# A fitted model's guesses (not calculations)

ML-DFT (r2SCAN) run on SrAg3Sn2GeP3Pd13 (Cm, monoclinic) finished: real part ε1 of the complex permittivity for 633 nm light = -3.1
ML-DFT (r2SCAN) run on W3TaLi4 (P4/mmm) finished: interband contribution to ε2 at 1 eV = 30.6